# Surrogate-model predictions

## In0.0625Ga0.9375As0.8125Sb0.1875/In0.9375Ga0.0625As heterojunction (substrate: In0.25Ga0.75As(001))
ML-HSE06 + spin-orbit coupling results
remark: this method failed a lab check
conduction band offset of In0.9375Ga0.0625As with respect to In0.0625Ga0.9375As0.8125Sb0.1875: -0.47 eV

## In0.3125Al0.125Ga0.5625As/Al0.3125Ga0.6875As0.75Sb0.25 heterojunction (substrate: In0.25Al0.75As(001))
ML-HSE06 + spin-orbit coupling results
remark: this method failed a lab check
conduction band offset of Al0.3125Ga0.6875As0.75Sb0.25 with respect to In0.3125Al0.125Ga0.5625As: 0.43 eV

## In0.5625Ga0.4375P/In0.6875Ga0.3125P on InP(001)
ML-HSE06 + spin-orbit coupling results
remark: this method failed a lab check
conduction band offset of In0.6875Ga0.3125P with respect to In0.5625Ga0.4375P: -0.08 eV

## Mg0.125Cd0.1875Zn0.6875O/Mg0.3125Zn0.6875O on Mg0.3125Zn0.6875O(0001)
ML-HSE06 + spin-orbit coupling results
remark: this method failed a lab check
conduction band offset of Mg0.3125Zn0.6875O with respect to Mg0.125Cd0.1875Zn0.6875O: 0.72 eV

## GaP0.75Sb0.25/In0.8125Al0.1875As heterojunction (substrate: InP(001))
ML-HSE06 + spin-orbit coupling results
remark: this method failed a lab check
conduction band offset of In0.8125Al0.1875As with respect to GaP0.75Sb0.25: -0.40 eV

## In0.625Al0.375P/Al0.875Ga0.125As0.8125P0.1875 heterojunction (substrate: GaAs(110))
ML-HSE06 + spin-orbit coupling results
remark: this method failed a lab check
conduction band offset of Al0.875Ga0.125As0.8125P0.1875 with respect to In0.625Al0.375P: -0.04 eV

## In0.5Al0.4375Ga0.0625As/Al0.125Ga0.875As heterojunction (substrate: In0.75Al0.25As0.1875P0.8125(001))
ML-HSE06 + spin-orbit coupling results
remark: this method failed a lab check
conduction band offset of Al0.125Ga0.875As with respect to In0.5Al0.4375Ga0.0625As: -0.07 eV

## AlAs0.125Sb0.875/InAs on In0.5625Ga0.4375Sb(110)
ML-HSE06 + spin-orbit coupling results
remark: this method failed a lab check
conduction band offset of InAs with respect to AlAs0.125Sb0.875: -1.55 eV

## In0.8125Ga0.1875As/AlP heterojunction (substrate: Al0.625Ga0.375P(110))
ML-HSE06 + spin-orbit coupling results
remark: this method failed a lab check
conduction band offset of AlP with respect to In0.8125Ga0.1875As: 0.45 eV

## Hg0.625Mg0.375Se/Cd0.8125Mg0.1875Se heterojunction (substrate: In0.125Al0.875Sb(001))
ML-HSE06 + spin-orbit coupling results
remark: this method failed a lab check
conduction band offset of Cd0.8125Mg0.1875Se with respect to Hg0.625Mg0.375Se: 0.58 eV

## In0.5Ga0.5As0.9375Sb0.0625/In0.0625Al0.9375P heterojunction (substrate: GaAs(110))
ML-HSE06 + spin-orbit coupling results
remark: this method failed a lab check
conduction band offset of In0.0625Al0.9375P with respect to In0.5Ga0.5As0.9375Sb0.0625: 0.21 eV

## GaAs0.5Sb0.5/AlAs0.6875Sb0.3125 heterojunction (substrate: In0.9375Ga0.0625P(001))
ML-HSE06 + spin-orbit coupling results
remark: this method failed a lab check
conduction band offset of AlAs0.6875Sb0.3125 with respect to GaAs0.5Sb0.5: 0.22 eV

## Zn0.1875Cd0.8125Se/In0.4375Al0.1875Ga0.375As0.875Sb0.125 heterojunction (substrate: GaSb(001))
ML-HSE06 + spin-orbit coupling results
remark: this method failed a lab check
conduction band offset of In0.4375Al0.1875Ga0.375As0.875Sb0.125 with respect to Zn0.1875Cd0.8125Se: -0.03 eV

## In0.4375Al0.5625As/Hg0.6875Cd0.3125S heterojunction (substrate: ZnTe(001))
ML-HSE06 + spin-orbit coupling results
remark: this method failed a lab check
conduction band offset of Hg0.6875Cd0.3125S with respect to In0.4375Al0.5625As: -1.00 eV

## GaSb/GaAs0.1875Sb0.8125 heterojunction (substrate: GaAs0.5625Sb0.4375(110))
ML-HSE06 + spin-orbit coupling results
remark: this method failed a lab check
conduction band offset of GaAs0.1875Sb0.8125 with respect to GaSb: 0.01 eV

## Hg0.6875Mg0.3125Te/AlAs0.125Sb0.875 heterojunction (substrate: CdTe(001))
ML-HSE06 + spin-orbit coupling results
remark: this method failed a lab check
conduction band offset of AlAs0.125Sb0.875 with respect to Hg0.6875Mg0.3125Te: 0.74 eV